Estimates from a network trained on simulations for materials that may not exist (not calculations):

Crystal	Symmetry	System	Functional	Remark	Result
Zn2TeGeP4	I-4	at 300 K	ML-DFT-r2SCAN	-	lattice thermal conductivity κ_L 15.1 W/(m K)
Mg4RhIrIn2	P-6m2	-	ML-DFT-r2SCAN	-	imaginary part of the dielectric constant due to interband transitions at 3 eV 9.3
orthorhombic PbGaSn	#69	-	ML-DFT-r2SCAN	-	volume-normalized absorption cross section of a small nanosphere in water (400–700 nm) 5.30 μm²/μm³
monoclinic Na2YInSe4	#13	Br substituting for Se	ML-DFT-HSE06	further charges may be stable	E_CBM - E(0/+) 0.01 eV
rhombohedral LiAuIn5	#166	-	ML-DFT-r2SCAN	-	elastic modulus c13 39 GPa
rhombohedral Y3Au2Al7	#166	-	ML-DFT-r2SCAN	-	volume-normalized absorption cross section of a small nanosphere in water (700–1350 nm) 4.28 μm²/μm³
KNa2In3I12	R3	-	ML-r2SCAN+rVV10	-	m_e* (DOS) 1.11 mₑ
cubic Ba6Ga23	#225	neutral Ga vacancy, μ_Ga at the Ga-rich limit	ML-DFT-r2SCAN	-	change in net magnetisation 0.01 Bohr magnetons
tetragonal Nb5FeIr4	#123	-	ML-DFT-r2SCAN	probably metallic, and in good metals electrons carry most of the heat	minimum lattice thermal conductivity 0.91 W/(m K)
hexagonal La3LiIn3Si2	#189	-	ML-DFT-r2SCAN	-	Debye temperature θ_D 270 K
cubic Ca2La6PtRu	#225	-	ML-DFT-r2SCAN	-	√⟨v_F²⟩ 2.83 ×10⁵ m/s
tetragonal GaFeO	#129	-	ML-DFT-PBEsol	-	net magnetization 0.001 μB/atom
Zn2Fe2Ni3Rh5	Pm	-	ML-DFT-r2SCAN	-	universal anisotropy factor A_U 0.67
hexagonal Mg6Au2Ga	#189	-	ML-DFT-r2SCAN	-	ρλ product along the best axis 12.3 ×10⁻¹⁶ Ω m²
(102)-oriented orthorhombic NaKO surface	#62	-	ML-DFT-r2SCAN	-	E_SS − E_V (filled surface states) 0.230 eV
orthorhombic Ni8Al2S	#71	-	ML-DFT-r2SCAN	-	minimum plasma frequency 2.54 eV